Estimates, from a fitted model

For each compound: ML-estimated thermal conductivity k [W/m·K]; ML-estimated formation enthalpy [eV/atom]; ML-estimated volume per atom V₀ [Å³]
CuCo0.3Sn1.7S4 is 1.15 -0.50 20.4
AgPS2 is 0.72 -0.26 20.5
NiZrP is 11.4 -1.21 14.12
Mg2Ge0.7Si0.3 is 3.88 -0.33 21.6
Cu0.75Au0.03Ag0.17InTe2 is 1.81 -0.32 30.2
Ho1.91Ni0.09O3 is 5.7 -3.82 14.48
InAs0.55Bi0.45 is 2.68 -0.14 31.1
PdBa2O4 is 1.89 -2.07 16.38